Surrogate-model predictions

zinc-blende GaSb (space group F-43m), Br on Sb's site next to Mg on Ga's site by ML-HSE (remark: shallow levels aren't counted) => (+1/0) thermodynamic transition level above the valence band edge 0.58 eV
m-hafnium dioxide, Mn interstitial complexed with the C interstitial by ML-estimated HSE => pair binding energy for C_i^-1 + Mn_i^0 ⇌ (C_i-Mn_i)^-1 (positive = bound) 1.68 eV
Si (space group Fd-3m), Ca migration by the vacancy mechanism, diamond-cubic, on Si's site, paired with a vacancy of Si, charge -2 by estimated HSE => migration barrier 2.21 eV
zinc-blende GaAs (space group F-43m), B on Ga's site next to Sc on Ga's site by surrogate HSE => pair binding energy for neutral defects (positive = bound) 0.06 eV
tetragonal strontium titanium oxide (space group No. 140), As diffusing interstitially, +5 charge state by ML-estimated r²SCAN => migration barrier 2.42 eV
orthorhombic yttrium trifluoride (space group No. 62), S diffusing interstitially, +2 charge state by surrogate r²SCAN => migration barrier 1.17 eV
IGZO (space group No. 10), Sc substitutional on Ga complexed with a Mg substitutional on Ga, ordered alloy phase by ML-HSE (remark: shallow levels aren't counted) => (0/-1) thermodynamic transition level above the valence band edge 0.42 eV
3C-silicon carbide (space group No. 216), Ti diffusing interstitially, +2 charge state by estimated HSE => migration barrier 2.47 eV
α-Al2O3 (space group R-3c), P on Al's site next to Y on Al's site by ML-HSE => pair binding energy for P_Al^+2 + Y_Al^0 ⇌ (P_Al-Y_Al)^+2 (positive = bound) 0.31 eV
C (space group Fd-3m), Be on C's site next to Cl on C's site by ML-HSE (remark: shallow levels aren't counted) => (+2/+1) thermodynamic transition level above the valence band edge 0.37 eV
Si2N2O (space group Cmc21), Te on O's site next to interstitial Ni by surrogate HSE => pair binding energy for Te_O^-2 + Ni_i^0 ⇌ (Te_O-Ni_i)^-2 (positive = bound) 1.14 eV
quartz (silicon dioxide) (space group No. 154), H interstitial complexed with the Fe interstitial by ML-predicted HSE => pair binding energy for Fe_i^+1 + H_i^+1 ⇌ (Fe_i-H_i)^+2 (positive = bound) -1.15 eV